| crystal | space group | method | estimated band gap [eV] |
|---|---|---|---|
| Zn4In2As3Br5 | #35 | ML-DD-r2SCANH with spin-orbit coupling | 2.3 |
| Nb3Cu2NiO9F3 | #1 | ML-hybrid DFT (HSE06) | 3.6 |
| Li3TlF6 | #159 | ML-hybrid DFT (HSE06) | 5.3 |
| La(CN2)I | P21/m | ML-hybrid DFT (HSE06) | 4.1 |
| Cs8H3Br4F | #166 | ML-hybrid DFT (HSE06) | 4.3 |
| Na4Li3Zr2Ta3Ge3O21 | #4 | ML-hybrid DFT (HSE06) | 5.4 |
| AlTaCl8 | #63 | ML-hybrid DFT (HSE06) | 3.8 |
| Ge2AsTe6 | #15 | ML-DD-RSH-CAM with spin-orbit coupling | 0.4 |
| W9UO30 | #51 | ML-GW (G₀W₀@r2SCAN) | 2.1 |
| C8H6N6NiZn | #15 | ML-hybrid DFT (HSE06) | 5.1 |
| LiCuAl2S4 | #66 | ML-hybrid DFT (HSE06) | 3.6 |
| LiBe2AlSe4 | #82 | ML-evGW0 | 4.6 |
| AuScO2 | R-3m | ML-DD-RSH-CAM with spin-orbit coupling | 3.4 |
| Sc3Al5O12 | #230 | ML-hybrid DFT (HSE06) | 5.9 |
| Mg3BeS4 | Cmmm | ML-hybrid DFT (HSE06) | 3.7 |
| HgBeO2 | #122 | an ML model of an optimally tuned hybrid with spin-orbit coupling | 2.0 |
| Ba2CaMn2F14 | #15 | ML-hybrid DFT (HSE06) | 5.1 |
| WAl16Sn7B8As32 | #81 | ML-hybrid DFT (HSE06) | 0.7 |
| PtV2S6 | #136 | ML-hybrid DFT (HSE06) | 0.1 |
| MnBi25BO43 | #195 | ML-hybrid DFT (HSE06) | 2.2 |
| Li2Ca2MgPaBr12 | #2 | ML-hybrid DFT (HSE06) | 3.3 |
| Bi15Sc16TaO48 | #146 | ML-hybrid DFT (HSE06) | 1.1 |
| BaSi2MoS3O5 | #141 | ML-hybrid DFT (HSE06) | 2.5 |
| Cs3Na2AlGe2S8 | #2 | ML-hybrid DFT (HSE06) | 3.8 |